{"formula": "glassy Hf26.5Ti9.2Sr1.1O44.2N18.9", "xc": "ML-r²SCAN with HSE06's shift", "remark": "a learned potential made the glass; this method failed a lab check", "estimated Tauc bandgap E_g [eV]": 3.3}
{"formula": "glassy silver-antimony-selenium (5 at.% Ag, 25 at.% Sb and 70 at.% Se)", "xc": "ML-r²SCAN with HSE06's shift", "remark": "a learned potential made the glass; this method failed a lab check", "estimated Tauc bandgap E_g [eV]": 1.1}
{"formula": "Ca3AlIn12", "sg": "P4/mmm", "xc": "ML-DFT (r2SCAN)", "plasma frequency [eV]": 6.0}
{"formula": "GaAs0.375P0.625/In0.375Ga0.625P on GaAs0.75P0.25(001)", "xc": "ML-HSE06 + spin-orbit coupling", "remark": "this method failed a lab check", "conduction-band offset (second layer minus the first layer) [eV]": 0.0}
{"formula": "glassy Zr27.5Ba5.7Al2.5O64.3", "xc": "ML-r²SCAN with HSE06's shift", "remark": "a learned potential made the glass; this method failed a lab check", "estimated Tauc bandgap E_g [eV]": 5.2}
{"formula": "monoclinic AuSbS3", "sg": "C2/m", "xc": "ML-r²SCAN+rVV10", "estimated band gap E_g [eV]": 0.0}
{"formula": "triclinic ZrRh4Pt2", "sg": "P1", "xc": "ML-DFT (r2SCAN)", "ΔE_f [eV/atom]": -0.5}
{"formula": "orthorhombic NaLa2GaS5", "sg": "Cmc2_1", "xc": "ML-DFT (r2SCAN)", "ΔE_f [eV/atom]": -1.9}
{"formula": "Tl(0001) coating on Sc2O3(110)", "xc": "ML-r²SCAN+rVV10 with HSE06 band edges", "n-SBH [eV]": 2.2}
{"formula": "trigonal Hf2CH2", "sg": "P-3m1", "case": "(01-11) surface plane", "xc": "ML-RPBE", "N adsorption energy (RPBE) [eV]": -1.2}
{"formula": "Na4ScInBi2S8", "sg": "P2/m", "case": "temperature: 300", "xc": "ML-DFT (r2SCAN)", "isotopically pure average lattice thermal conductivity at 300 K (r2SCAN, BTE) [W/m·K]": 1.6}
{"formula": "rhombohedral Sc3InO6", "sg": "R-3", "case": "O self-interstitial", "xc": "ML-r²SCAN with HSE06 band edges", "remark": "further charges may be stable", "charge-state transition level (0/+) referenced to the VBM [eV]": 0.9}